# Surrogate-model predictions for materials that may not exist

Li$_2$O$_9$Ti$_4$ in C2/m, No. 12 was studied in ML-r²SCAN, quasi-harmonic to first order, where its mean linear thermal expansion coefficient at 300 K from r2SCAN equals 7.7 ppm/°C. Within ML-r²SCANh, K$_2$LiO$_4$V in P$\bar{6}$c2, No. 188 is found to have an ε$_s$ of 7.0. As$_4$S$_3$Sc$_8$ in R$\bar{3}$m, No. 166 was studied in ML-hybrid DFT (HSE06), where its predicted E$_g$ equals 0.00 eV. Within ML-r²SCAN with HSE06's shift, amorphous Nb53Zr47 oxide (remark: a learned potential made the glass; this method failed a lab check) is found to have a predicted Tauc-plot optical bandgap of 4.29 eV. Within ML-r²SCAN+rVV10 with HSE06 band edges, Pm-3m ErMg(100) on Pnnm In4Se3(010) (remark: this method failed a lab check; 4f levels left out) is found to have a Φ$_{Bn}$ of 0.01 eV. The (201) surface of Hf2NbCrC4 in Pm-3 was studied in an ML model of the study of adsorption in HSE06 (starting from r²SCAN's structures), where its hydrogen adsorption energy calculated with the HSE06 hybrid functional equals -0.70 eV. Al2Zr3P8O24F10 in P-1 was studied in ML-r²SCAN+rVV10, where its average electron effective mass equals 20.1 m0. Si$_{28.7}$P$_{9.6}$O$_{22.9}$N$_{38.9}$ glass was studied in ML-r²SCAN+rVV10 (remark: a learned potential made the glass), where its energy of formation ΔE$_f$ equals -1.55 eV/atom. a-La$_{0.7}$Y$_{0.3}$O$_{1.29}$N$_{0.14}$/Si was studied in ML-r²SCAN with hybrid band edges (remark: a learned potential made the glass; this method failed a lab check), where its electron injection barrier equals 1.34 eV. amorphous C52Nb48 at 2.710 g/cm³ was studied in ML-r²SCAN+rVV10 (remark: a learned potential made the glass), where its E-modulus equals 297 GPa. Within ML-r²SCAN+rVV10, C10H12CaO8 in C2/c is found to have a predicted E$_g$ of 4.09 eV. BaI$_2$·2H$_2$O in C2/c, No. 15 was studied in ML-DFT (r2SCAN), where its ε$_s$ equals 8.9. Sn$_4$Te$_5$(01$\bar{1}$3) surface in P$\bar{3}$m1, No. 164 was studied in ML-RPBE, where its H adsorption energy (RPBE) equals 0.33 eV. Fe2F5 in P-1 was studied in ML-hybrid DFT (HSE06), where its high-frequency dielectric constant ε$_∞$ equals 2.66. Within ML-r²SCAN with HSE06 band edges, LaPb$_3$ deposited on 4H-SiC(000$\bar{1}$) (remark: this method failed a lab check) is found to have a Φ$_{Bn}$ of 2.44 eV. Within ML-DFT (r2SCAN), InMnPt$_2$ in Fm$\bar{3}$m, No. 225 is found to have an elastic shear modulus of 28.6 GPa.